Machine-learning estimates, not calculations

## HfO2 in Pca21, N on O's site next to interstitial Cu
estimated DFT-HSE06 results
remark: shallow levels aren't counted
(-4/-5) level relative to the valence band maximum: 6.08 eV